## β-Al1.5In0.25Ga0.25O3/β-AlIn0.25Ga0.75O3 on β-Ga2O3(010)
an ML model of a dielectric-dependent hybrid+SOC results
remark: this method failed a lab check
barrier height for holes going from the first layer to the second layer: -0.11 eV

## AgTaO3/K0.5Na0.5NbO3 heterostructure, strained to La0.5Bi0.5Ga0.75In0.25O3 (001)
an ML model of a dielectric-dependent hybrid+SOC results
remark: this method failed a lab check
barrier height for holes going from the first layer to the second layer: 0.56 eV

## La0.5Bi0.5Sc0.5In0.5O3/KTaO3 heterostructure, strained to PbTiO3 (001)
an ML model of a dielectric-dependent hybrid+SOC results
remark: this method failed a lab check
barrier height for holes going from the first layer to the second layer: 1.06 eV

## β-(In0.125Ga0.875)2O3/β-(Al0.375Ga0.625)2O3 heterostructure, strained to β-Al1.5Ga0.5O3 (010)
an ML model of a dielectric-dependent hybrid+SOC results
remark: this method failed a lab check
barrier height for holes going from the first layer to the second layer: 0.02 eV

## β-(In0.125Ga0.875)2O3/β-(Al0.75Ga0.25)2O3 heterostructure, strained to β-Al1.5Ga0.5O3 (010)
an ML model of a dielectric-dependent hybrid+SOC results
remark: this method failed a lab check
barrier height for holes going from the first layer to the second layer: 0.19 eV

## CaTiO3/Ba0.5Sr0.5HfO3 heterostructure, strained to Ba0.5Sr0.5Sn0.5Ge0.5O3 (001)
an ML model of a dielectric-dependent hybrid+SOC results
remark: this method failed a lab check
barrier height for holes going from the first layer to the second layer: 0.57 eV

## β-Al1.5In0.5O3/β-Al1.25Ga0.75O3 on β-Al0.75In0.25GaO3(010)
an ML model of a dielectric-dependent hybrid+SOC results
remark: this method failed a lab check
barrier height for holes going from the first layer to the second layer: -0.18 eV

## Ba0.5Ca0.5HfO3/CaZrO3 on KTaO3(001)
an ML model of a dielectric-dependent hybrid+SOC results
remark: this method failed a lab check
barrier height for holes going from the first layer to the second layer: -0.03 eV